Estimated by a model fitted to DFT

crystal; functional; remark; work of separation [J m⁻²]
trigonal Ta2C(10-10)/cubic MgAg(110) interface; estimated r2SCAN+rVV10; -; 3.05
cubic BaZrO3(110)/orthorhombic Sc2Te3(001) interface; estimated r2SCAN+rVV10; -; 1.47
cubic TiC(100)/tetragonal LuPO4(110) interface; estimated r2SCAN+rVV10; this method failed a lab check: work of separation; 0.68
L21 Co2FeAl(100)/orthorhombic KO(111) interface; estimated r2SCAN+rVV10; this method failed a lab check: work of separation; 0.39
β-MoTe2(001)/orthorhombic YGe(001) interface; estimated r2SCAN+rVV10; -; 0.86
Pnma ZrGe(001) on P63mc Ru7B3(10-10); estimated r2SCAN+rVV10; -; 3.52
hexagonal Zr5Si3(10-10)/tetragonal NbPd3(001) interface; estimated r2SCAN+rVV10; -; 4.68
tetragonal Hf2Si(001)/hexagonal SrPd5(0001) interface; estimated r2SCAN+rVV10; -; 5.02
Pnma PdSi(101) on P42/mnm RuO2(100); estimated r2SCAN+rVV10; -; 2.37
P63/mcm Zr5Al3C(0001) on P6/mmm TaB2(0001); estimated r2SCAN+rVV10; -; 4.66
bcc Nb(111)/hexagonal PdTe(10-10) interface; estimated r2SCAN+rVV10; -; 3.23
β-W(110)/2H-AgAlO2(10-10) interface; estimated r2SCAN+rVV10; this method failed a lab check: work of separation; 2.48